Estimated by a model fitted to DFT

P6_3/mmc LiO(11-20) on a Fm-3m ThO2(110) substrate was studied in surrogate r²SCAN+rVV10, where its W_sep equals 1.5 J/m2. I4/mmm NbPd3(112) on a P6/mmm YGa2(10-11) substrate was studied in surrogate r²SCAN+rVV10, where its W_sep equals 3.1 J/m2. Within surrogate r²SCAN+rVV10, Cmcm CaAg(010) on a Pnma Fe3C(110) substrate is found to have a W_sep of 2.1 J/m2. Within surrogate r²SCAN+rVV10, Pnma SrHfO3(010) on a P4_2/mnm GeO2(100) substrate is found to have a W_sep of 1.3 J/m2. P-3m1 TiTe2(0001) on a P-4m2 InGaP2(112) [zincblende (110)] substrate was studied in surrogate r²SCAN+rVV10 (remark: this method failed a lab check: work of separation), where its W_sep equals 0.3 J/m2. Within surrogate r²SCAN+rVV10, Pm-3m Pd3Sn(111) on Pm-3m LuPd(110) is found to have a W_sep of 3.1 J/m2. Within surrogate r²SCAN+rVV10, Cmcm CaTi2O4(001) on a R-3m RbHoS2(10-14) substrate (remark: this method failed a lab check: work of separation) is found to have a W_sep of 1.1 J/m2. P6_3/mmc Tm(10-10) on an Ia-3 Ho2O3(110) substrate was studied in surrogate r²SCAN+rVV10 (remark: this method failed a lab check: work of separation), where its W_sep equals 2.8 J/m2. Within surrogate r²SCAN+rVV10, Fd-3m MgCu2(100) on an I4_1/amd MoB(001) substrate is found to have a W_sep of 3.2 J/m2. Within surrogate r²SCAN+rVV10, Im-3m Fe(110) on a Pm-3m RuAl(111) substrate is found to have a W_sep of 4.2 J/m2. Within surrogate r²SCAN+rVV10, P6_3/mcm Zr5Si3(0001) on a P6_3mc CdS(0001)A substrate (remark: this method failed a lab check: work of separation) is found to have a W_sep of 2.4 J/m2. P42/mnm IrO2(100) on R-3c LaAlO3(11-20) was studied in surrogate r²SCAN+rVV10 (remark: this method failed a lab check: work of separation), where its W_sep equals 3.2 J/m2. I4/mmm Sr3Ti2O7(001) on P-4m2 CdZnTe2(001) [zincblende (100)] was studied in surrogate r²SCAN+rVV10, where its W_sep equals 0.6 J/m2. Pnma SrNbO3(101) on an I4/mmm TiGa3(001) substrate was studied in surrogate r²SCAN+rVV10, where its W_sep equals 2.3 J/m2. Within surrogate r²SCAN+rVV10, R-3m HgIn(10-14) on a P4/mbm Ta3B2(100) substrate is found to have a W_sep of 2.4 J/m2. Within surrogate r²SCAN+rVV10, F-43m SiC(110) on a P6_3/mmc Sc2O2S(0001) substrate is found to have a W_sep of 2.3 J/m2. AlF3(01−12) covered by Ir(001) was studied in surrogate r²SCAN+rVV10 (remark: this method failed a lab check: a work of adhesion's change between two substrates), where its W_sep equals 0.4 J/m2. Fd-3m Bi2Ru2O7(100) on Fd-3m Lu2Ti2O7(100) was studied in surrogate r²SCAN+rVV10 (remark: this method failed a lab check: work of separation), where its W_sep equals 1.6 J/m2. P6_3/mmc Ti3Al(20-21) on a Fm-3m Au(111) substrate was studied in surrogate r²SCAN+rVV10, where its W_sep equals 3.8 J/m2. P-6m2 WN(10-10) on a Pm-3m ScPd3(110) substrate was studied in surrogate r²SCAN+rVV10, where its W_sep equals 2.4 J/m2. P4/nmm TaMoN(001) on a P4_2/mmc PtS(100) substrate was studied in surrogate r²SCAN+rVV10 (remark: this method failed a lab check: work of separation), where its W_sep equals 1.8 J/m2. Within surrogate r²SCAN+rVV10, P4_132 Nb3Al2C(110) on a P2_1/m NbSe3(001) substrate is found to have a W_sep of 2.2 J/m2. P63/mmc NiAs(10-10) on P-31c Ti3O(0001) was studied in surrogate r²SCAN+rVV10, where its W_sep equals 3.7 J/m2. C2 Ni5Ge3(100) on a P4/nmm SrHCl(001) substrate was studied in surrogate r²SCAN+rVV10 (remark: this method failed a lab check: work of separation), where its W_sep equals 0.5 J/m2.